Ag6C3Cl2 (space group Pbca) was studied in ML-DFT-r2SCAN, where its κ$_L$ (avg., isotopically pure, 300 K, r2SCAN-BTE) equals 0.7 W/mK.
Within ML-DFT-r2SCAN, Nd$_2$HgO$_4$ (space group Pnma, no. 62) (at a temperature of 300 K) is found to have a lattice thermal conductivity κ$_l$ in the absence of isotopic disorder of 4 W/mK.
Within ML-DFT-r2SCAN, Ba$_2$CaO$_2$I$_2$ (space group I4/mmm, no. 139) (at a temperature of 300 K) is found to have a lattice thermal conductivity κ$_l$ in the absence of isotopic disorder of 2.0 W/mK.
Ca2W2Fe4O11 (space group Cmmm) (at 300 K) was studied in ML-r2SCAN+U, where its lattice thermal conductivity κ$_l$ in the absence of isotopic disorder equals 4 W/mK.
Within ML-r2SCAN+rVV10, SrY3ScGeS8 (space group R-3) (at 300 K) is found to have a lattice thermal conductivity κ$_l$ in the absence of isotopic disorder of 1.3 W/mK.
Within ML-r2SCAN+U, congolite (iron chlorine boracite) (at a temperature of 300 K) is found to have a lattice thermal conductivity κ$_l$ in the absence of isotopic disorder of 10 W/mK.
Within ML-r2SCAN+rVV10, ordered RuSe$_{0.5}$S$_{1.5}$ (space group R$\bar{3}$, no. 148) (temperature: 300) is found to have a κ$_L$ (avg., isotopically pure, 300 K, r2SCAN-BTE) of 21 W/mK.
Within ML-DFT-r2SCAN, SbHg$_2$MnS$_4$ (space group Pmn2$_1$, no. 31) (at a temperature of 300 K) is found to have a lattice thermal conductivity κ$_l$ in the absence of isotopic disorder of 0.5 W/mK.
Within ML-DFT-r2SCAN, SrGa$_8$O$_{14}$ (space group Pbam, no. 55) (at a temperature of 300 K) is found to have a lattice thermal conductivity κ$_l$ in the absence of isotopic disorder of 2.4 W/mK.
BaSrHfSe$_4$ (space group R$\bar{3}$m, no. 166) was studied in ML-r2SCAN+rVV10, where its κ$_L$ (avg., isotopically pure, 300 K, r2SCAN-BTE) equals 1.3 W/mK.
Ag₂ScAlSe₄ (space group Pmn2₁) (T = 300 K) was studied in ML-r2SCAN+rVV10, where its lattice thermal conductivity κ$_l$ in the absence of isotopic disorder equals 0.5 W/mK.
Y$_3$AlS$_6$ (space group Cmc2$_1$, no. 36) was studied in ML-r2SCAN+rVV10, where its κ$_L$ (avg., isotopically pure, 300 K, r2SCAN-BTE) equals 4 W/mK.
cadmium aluminum selenide (space group I$\bar{4}$, no. 82) (temperature: 300) was studied in ML-r2SCAN+rVV10, where its κ$_L$ (avg., isotopically pure, 300 K, r2SCAN-BTE) equals 5 W/mK.
germanium monosulfide (space group P2$_1$/c, no. 14) (at a temperature of 300 K) was studied in ML-r2SCAN+rVV10, where its lattice thermal conductivity κ$_l$ in the absence of isotopic disorder equals 5 W/mK.
TlYbZnCl$_7$ (space group Cm, no. 8) (temperature: 300) was studied in ML-DFT-r2SCAN, where its κ$_L$ (avg., isotopically pure, 300 K, r2SCAN-BTE) equals 0.5 W/mK.
CaCo$_2$Se$_4$ (space group Pnma, no. 62) was studied in ML-DFT-r2SCAN, where its κ$_L$ (avg., isotopically pure, 300 K, r2SCAN-BTE) equals 5 W/mK.
Within ML-DFT-r2SCAN, ScSbO4 (space group P21/c) (at 300 K) is found to have a lattice thermal conductivity κ$_l$ in the absence of isotopic disorder of 21 W/mK.
Sr$_2$AuAs (space group R$\bar{3}$m, no. 166) was studied in ML-r2SCAN+rVV10, where its κ$_L$ (avg., isotopically pure, 300 K, r2SCAN-BTE) equals 1.4 W/mK.
Within ML-DFT-r2SCAN, AgCuHgSnS$_4$ (space group I$\bar{4}$, no. 82) (at a temperature of 300 K) is found to have a lattice thermal conductivity κ$_l$ in the absence of isotopic disorder of 0.9 W/mK.
calcium tellurate (space group Cmmm, no. 65) (at a temperature of 300 K) was studied in ML-DFT-r2SCAN, where its lattice thermal conductivity κ$_l$ in the absence of isotopic disorder equals 19 W/mK.
RbAgTe$_4$ (space group P2$_1$2$_1$2$_1$, no. 19) (at a temperature of 300 K) was studied in ML-r2SCAN+rVV10, where its lattice thermal conductivity κ$_l$ in the absence of isotopic disorder equals 0.4 W/mK.
Within ML-DFT-r2SCAN, BaSr$_7$Ta$_{32}$O$_{88}$ (space group P312, no. 149) (temperature: 300) is found to have a κ$_L$ (avg., isotopically pure, 300 K, r2SCAN-BTE) of 2.3 W/mK.
AmOI (space group P4/nmm, no. 129) (at a temperature of 300 K) was studied in ML-r2SCAN+rVV10, where its lattice thermal conductivity κ$_l$ in the absence of isotopic disorder equals 4 W/mK.
Within ML-r2SCAN+rVV10, Li2MgSiS4 (space group P-1) (at 300 K) is found to have a lattice thermal conductivity κ$_l$ in the absence of isotopic disorder of 4 W/mK.
AgAsS2 (space group C2/c) (at 300 K) was studied in ML-r2SCAN+rVV10, where its lattice thermal conductivity κ$_l$ in the absence of isotopic disorder equals 0.8 W/mK.
Within ML-DFT-r2SCAN, Mg$_2$BiO$_2$(PO$_4$) (space group Cmc2$_1$, no. 36) is found to have a κ$_L$ (avg., isotopically pure, 300 K, r2SCAN-BTE) of 2.5 W/mK.
BeGaBiO$_4$ (space group R3, no. 146) (temperature: 300) was studied in ML-DFT-r2SCAN, where its κ$_L$ (avg., isotopically pure, 300 K, r2SCAN-BTE) equals 2.8 W/mK.
agmantinite (Ag$_2$MnSnS$_4$) (at a temperature of 300 K) was studied in ML-DFT-r2SCAN, where its lattice thermal conductivity κ$_l$ in the absence of isotopic disorder equals 1.0 W/mK.
Within ML-DFT-r2SCAN, GaSiO3 (space group P-31m) is found to have a κ$_L$ (avg., isotopically pure, 300 K, r2SCAN-BTE) of 45 W/mK.
Ca₃HoIrO₆ (space group R-3c) (T = 300 K) was studied in ML-DFT-r2SCAN, where its lattice thermal conductivity κ$_l$ in the absence of isotopic disorder equals 3 W/mK.
Within ML-DFT-r2SCAN, LaAsO4 (space group P6222) (temperature: 300) is found to have a κ$_L$ (avg., isotopically pure, 300 K, r2SCAN-BTE) of 4 W/mK.
Within ML-DFT-r2SCAN, Na$_3$Ra$_2$SbO$_6$ (space group C2/m, no. 12) (temperature: 300) is found to have a κ$_L$ (avg., isotopically pure, 300 K, r2SCAN-BTE) of 1.8 W/mK.